Q: What does ML-r2SCAN+rVV10 give for CaBi2Se4 (R-3m) (temperature: 300 K)?
A: The median lifetime of the phonons responsible for heat conduction is 16.5 ps.

Q: What does ML-r2SCAN+U give for Sc3Ti4Fe3NiAs6O33 (R-3) (at 300 K)?
A: The median lifetime of the phonons responsible for heat conduction is 8.0 ps.

Q: What does ML-r2SCAN+rVV10 give for CaLa2Te4 (Cmcm) (temperature: 300 K)?
A: The median lifetime of the phonons responsible for heat conduction is 5.3 ps.

Q: What does ML-r2SCAN+rVV10 give for SrLaMnAlO6 (F-43m) (temperature: 300 K)?
A: The median lifetime of the phonons responsible for heat conduction is 2.96 ps.

Q: What does ML-r2SCAN+U give for Co4Nb2O9 (P-3c1) (temperature: 300 K)?
A: The median lifetime of the phonons responsible for heat conduction is 7.7 ps.

Q: What does ML-r2SCAN+rVV10 give for CuS2O5 (C2/c) (at 300 K)?
A: The median lifetime of the phonons responsible for heat conduction is 3.21 ps.

Task: estimate the ML-r2SCAN+U result for Sr6Ni5O15 (R32) (temperature: 300 K).
Answer: median lifetime of the phonons responsible for heat conduction 5.1 ps

Task: estimate the ML-r2SCAN+rVV10 result for RbDy2PuAgSe5S (Cmcm) (temperature: 300 K).
Answer: median lifetime of the phonons responsible for heat conduction 12.5 ps

Q: What does ML-r2SCAN+rVV10 give for Ge8H4CuN4NiS4 (P4_2/mmc) (temperature: 300 K)?
A: The median lifetime of the phonons responsible for heat conduction is 6.1 ps.

Q: What does ML-r2SCAN+rVV10 give for KFePt2Pb2S8 (P-1) (temperature: 300 K)?
A: The median lifetime of the phonons responsible for heat conduction is 6.7 ps.

Q: What does ML-r2SCAN+rVV10 give for MgP4Te2 (Pnma) (temperature: 300 K)?
A: The median lifetime of the phonons responsible for heat conduction is 13.1 ps.

Q: What does ML-r2SCAN+rVV10 give for IrPo6I3 (R-3c) (temperature: 300 K)?
A: The median lifetime of the phonons responsible for heat conduction is 12.4 ps.

Task: estimate the ML-r2SCAN+U result for Li2Zr3Cl8 (C2/m) (temperature: 300 K).
Answer: median lifetime of the phonons responsible for heat conduction 13.2 ps

Task: estimate the ML-r²SCAN result for Rb2Li14Sn3O14 (Immm) (at 300 K).
Answer: median lifetime of the phonons responsible for heat conduction 9.6 ps

Q: What does ML-r2SCAN+U give for Zn2RuTeO6 (C2/c) (temperature: 300 K)?
A: The median lifetime of the phonons responsible for heat conduction is 19.7 ps.

Task: estimate the ML-r²SCAN result for Sr2CuO2I (P-6m2) (temperature: 300 K).
Answer: median lifetime of the phonons responsible for heat conduction 10.3 ps

Q: What does ML-r²SCAN give for MgSn2O3 (Pnma) (temperature: 300 K)?
A: The median lifetime of the phonons responsible for heat conduction is 12.9 ps.

Q: What does ML-r²SCAN give for MgBeSe2 (C2) (temperature: 300 K)?
A: The median lifetime of the phonons responsible for heat conduction is 39.4 ps.

Task: estimate the ML-r2SCAN+rVV10 result for AgDySe2 (R-3m) (at 300 K).
Answer: median lifetime of the phonons responsible for heat conduction 2.78 ps

Q: What does ML-r²SCAN give for Mg3Sc2Si3Sb6O25 (Ia-3d) (temperature: 300 K)?
A: The median lifetime of the phonons responsible for heat conduction is 3.64 ps.

Task: estimate the ML-r²SCAN result for Ca3MoO5 (Cc) (at 300 K).
Answer: median lifetime of the phonons responsible for heat conduction 6.7 ps

Q: What does ML-r²SCAN give for Li2IrSbS4 (I-42m) (temperature: 300 K)?
A: The median lifetime of the phonons responsible for heat conduction is 10.2 ps.

Task: estimate the ML-r²SCAN result for GaGeSe (R-3m) (temperature: 300 K).
Answer: median lifetime of the phonons responsible for heat conduction 43 ps

Task: estimate the ML-r2SCAN+rVV10 result for Cs4La3CeSe8 (R-3m) (at 300 K).
Answer: median lifetime of the phonons responsible for heat conduction 10.4 ps

Q: What does ML-r²SCAN give for C4H21NO6 (P21/m) (at 300 K)?
A: The median lifetime of the phonons responsible for heat conduction is 2.77 ps.

Q: What does ML-r2SCAN+rVV10 give for PbSiO3 (R-3) (temperature: 300 K)?
A: The median lifetime of the phonons responsible for heat conduction is 28.5 ps.

Task: estimate the ML-r²SCAN result for HfZnAs2 (I-42d) (temperature: 300 K).
Answer: median lifetime of the phonons responsible for heat conduction 21.7 ps

Q: What does ML-r²SCAN give for ordered Al0.5In0.5BiP2S6 (Cmc2_1) (temperature: 300 K)?
A: The median lifetime of the phonons responsible for heat conduction is 11.2 ps.

Task: estimate the ML-r2SCAN+U result for Ac3CuO7 (Pnnm) (temperature: 300 K).
Answer: median lifetime of the phonons responsible for heat conduction 12.8 ps

Task: estimate the ML-r2SCAN+U result for AgMnCl3 (Pm-3m) (temperature: 300 K).
Answer: median lifetime of the phonons responsible for heat conduction 1.18 ps

Task: estimate the ML-r²SCAN result for CdB2O2(OH)4 (C2/c) (temperature: 300 K).
Answer: median lifetime of the phonons responsible for heat conduction 5.9 ps

Task: estimate the ML-r²SCAN result for BaSrP4N8 (P-31m) (at 300 K).
Answer: median lifetime of the phonons responsible for heat conduction 14.2 ps